Properties predicted by machine learning for materials that may not exist:

La₂Ga₂BMoO₉ (R-3c, no. 167) by ML-r2SCAN+U => hole DOS effective mass 9.0 m0
Na₃SbSe₄ (Pnma, no. 62) by ML-r2SCAN+rVV10 => hole DOS effective mass 2.30 m0
AlHg₂AgSe₄ (I-42m, no. 121) by ML-HSE06+SOC => hole DOS effective mass 1.13 m0
NaK₃Cl₄ (Cmmm, no. 65) by ML-r2SCAN+rVV10 => hole DOS effective mass 6.5 m0
GaPoSe₂ (P-1, no. 2) by ML-r2SCAN+rVV10 => hole DOS effective mass 1.84 m0
Al₄Si₂Cl₅O₁₀F (P-1, no. 2) by ML-r2SCAN => hole DOS effective mass 5.9 m0
HfZn₂O₄ (Imma, no. 74) by ML-r2SCAN => hole DOS effective mass 2.51 m0
Lu2Mg2O5 (Cmcm) by ML-r2SCAN => hole DOS effective mass 2.94 m0